Estimates from a network trained on simulations for real and hypothetical materials (not calculations)

| Crystal | Symmetry | Case | Functional | Remark | Result |
|---|---|---|---|---|---|
| InSb | P6$_3$mc | Be$_{i}$ | an ML model of the study of a defect (r2SCAN+rVV10, against HSE06's band edges) | further charges may be stable | defect formation energy (DFE) with E$_F$ at the center of the band gap, under defect-favoring growth conditions 1.75 eV |
| LaCuS$_2$ | P2$_1$/c | Sn$_{Cu}$, in the growth that favours it most | ML-r2SCAN with HSE06 band edges | further charges may be stable | E$_{form}$ (E$_F$ at midgap) 1.78 eV |
| BaSn$_2$O$_3$ | C2/c | substitutional vanadium impurity at the tin site, in the growth that favours it most | ML-r2SCAN with HSE06 band edges | further charges may be stable | E$_{form}$ (E$_F$ at midgap) 1.70 eV |
| RaAlNbO$_5$ | C2/c | N$_{O}$, in the growth that favours it most | ML-r2SCAN with HSE06 band edges | further charges may be stable | E$_{form}$ (E$_F$ at midgap) 2.11 eV |
| Ag$_2$HgGeTe$_2$S$_2$ | C2 | Cu$_{Hg}$ | an ML model of the study of a defect (r2SCAN+rVV10, against HSE06's band edges) | further charges may be stable | defect formation energy (DFE) with E$_F$ at the center of the band gap, under defect-favoring growth conditions 0.35 eV |
| BeCdSi$_2$As$_4$ | I$\bar{4}$ | Ga$_{Si}$ | an ML model of the study of a defect (r2SCAN, against HSE06's band edges) | further charges may be stable | defect formation energy (DFE) with E$_F$ at the center of the band gap, under defect-favoring growth conditions -0.27 eV |
| ordered TmTe$_{1.75}$Se$_{0.25}$ | C2/m | Be$_{i}$ | an ML model of the study of a defect (r2SCAN, against HSE06's band edges) | further charges may be stable | defect formation energy (DFE) with E$_F$ at the center of the band gap, under defect-favoring growth conditions 1.49 eV |
| Cu$_2$HgGeS$_4$ | Pmn2$_1$ | H$_{i}$, in the growth that favours it most | ML-r2SCAN with HSE06 band edges | further charges may be stable | E$_{form}$ (E$_F$ at midgap) 1.38 eV |
| NaSb | P2$_1$/c | V$_{Sb}$, in the growth that favours it most | ML-r2SCAN+rVV10 with HSE06 band edges | further charges may be stable | E$_{form}$ (E$_F$ at midgap) 1.00 eV |
| Ba$_2$CaBi$_2$ | Cmc2$_1$ | Li$_{Ca}$, in the growth that favours it most | ML-r2SCAN+rVV10 with HSE06 band edges | further charges may be stable | E$_{form}$ (E$_F$ at midgap) 0.64 eV |
| Ag$_2$ZnIn$_2$S$_5$ | Cm | Ge$_{In}$, in the growth that favours it most | ML-r2SCAN with HSE06 band edges | further charges may be stable | E$_{form}$ (E$_F$ at midgap) 0.40 eV |
| cubic diamond (C) | - | H$_{i}$, in the growth that favours it most | ML-r2SCAN with HSE06 band edges | further charges may be stable | E$_{form}$ (E$_F$ at midgap) 5.87 eV |
| K3Ac2PuS6 | C2/m | S vacancy, in the growth that favours it most | ML-r2SCAN+rVV10 with HSE06 band edges | further charges may be stable | E$_{form}$ (E$_F$ at midgap) 1.10 eV |
| AgAuAl$_2$S$_4$ | I$\bar{4}$2m | Al$_{Au}$, in the growth that favours it most | ML-r2SCAN with HSE06 band edges | further charges may be stable | E$_{form}$ (E$_F$ at midgap) 1.45 eV |
| Hg$_4$BeSe$_5$ | I$\bar{4}$ | F$_{Se}$, in the growth that favours it most | ML-r2SCAN+rVV10 with HSE06 band edges | further charges may be stable | E$_{form}$ (E$_F$ at midgap) 1.15 eV |
| CaYGa$_2$AgSe$_8$ | P$\bar{1}$ | F$_{Se}$, in the growth that favours it most | ML-r2SCAN with HSE06 band edges | further charges may be stable | E$_{form}$ (E$_F$ at midgap) 1.26 eV |
| Pb$_7$TiO$_{16}$ | Pna2$_1$ | Be$_{i}$ | an ML model of the study of a defect (r2SCAN, against HSE06's band edges) | further charges may be stable | defect formation energy (DFE) with E$_F$ at the center of the band gap, under defect-favoring growth conditions -0.74 eV |
| Ag$_2$CdGeS$_4$ | Pna2$_1$ | Sb$_{Ge}$ | an ML model of the study of a defect (r2SCAN, against HSE06's band edges) | further charges may be stable | defect formation energy (DFE) with E$_F$ at the center of the band gap, under defect-favoring growth conditions 0.70 eV |
| BaTi$_4$O$_9$ | Pmmn | Nb$_{Ti}$, in the growth that favours it most | ML-r2SCAN with HSE06 band edges | further charges may be stable | E$_{form}$ (E$_F$ at midgap) -0.69 eV |
| Cu2SiTe3 | Cc | interstitial H, in the growth that favours it most | ML-r2SCAN+rVV10 with HSE06 band edges | further charges may be stable | E$_{form}$ (E$_F$ at midgap) 1.09 eV |
| SrO$_3$ | Aea2 | C$_{O}$ | an ML model of the study of a defect (r2SCAN, against HSE06's band edges) | further charges may be stable | defect formation energy (DFE) with E$_F$ at the center of the band gap, under defect-favoring growth conditions 3.72 eV |
| SiC | P6$_3$mc | Ni$_{Si}$, in the growth that favours it most | ML-r2SCAN with HSE06 band edges | further charges may be stable | E$_{form}$ (E$_F$ at midgap) 4.22 eV |
| orthorhombic perovskite BaTiO$_3$ | - | Au$_{i}$ | an ML model of the study of a defect (r2SCAN, against HSE06's band edges) | further charges may be stable | defect formation energy (DFE) with E$_F$ at the center of the band gap, under defect-favoring growth conditions 6.14 eV |
| CaCu$_2$S$_2$ | P$\bar{3}$m1 | Na$_{Ca}$, in the growth that favours it most | ML-r2SCAN with HSE06 band edges | further charges may be stable | E$_{form}$ (E$_F$ at midgap) -0.70 eV |
| InAsS$_4$ | I$\bar{4}$ | Fe$_{In}$, in the growth that favours it most | ML-r2SCAN+rVV10 with HSE06 band edges | further charges may be stable | E$_{form}$ (E$_F$ at midgap) 0.55 eV |
| Ca3BiP | R-3c | interstitial P, in the growth that favours it most | ML-r2SCAN+rVV10 with HSE06 band edges | further charges may be stable | E$_{form}$ (E$_F$ at midgap) 1.61 eV |
| ordered Cd$_{0.5}$Zn$_{0.5}$Te | I$\bar{4}$2d | H$_{i}$ | an ML model of the study of a defect (r2SCAN+rVV10, against HSE06's band edges) | further charges may be stable | defect formation energy (DFE) with E$_F$ at the center of the band gap, under defect-favoring growth conditions 2.12 eV |
| CaZn$_3$O$_4$ | Cm | Na$_{Ca}$, in the growth that favours it most | ML-r2SCAN with HSE06 band edges | further charges may be stable | E$_{form}$ (E$_F$ at midgap) 0.18 eV |
| SbPS$_4$ | P$\bar{1}$ | F$_{S}$, in the growth that favours it most | ML-r2SCAN+rVV10 with HSE06 band edges | further charges may be stable | E$_{form}$ (E$_F$ at midgap) 0.78 eV |
| ordered MgTe$_{0.75}$S$_{0.25}$ | Pmn2$_1$ | Mn$_{Mg}$, in the growth that favours it most | ML-r2SCAN+rVV10 with HSE06 band edges | further charges may be stable | E$_{form}$ (E$_F$ at midgap) -0.02 eV |
| Mg$_3$RuI$_8$ | P$\bar{3}$m1 | Li$_{Mg}$ | an ML model of the study of a defect (r2SCAN+rVV10, against HSE06's band edges) | further charges may be stable | defect formation energy (DFE) with E$_F$ at the center of the band gap, under defect-favoring growth conditions -0.45 eV |
| SrSnO3 | Pm-3m | interstitial H | an ML model of the study of a defect (r2SCAN, against HSE06's band edges) | further charges may be stable | defect formation energy (DFE) with E$_F$ at the center of the band gap, under defect-favoring growth conditions 0.11 eV |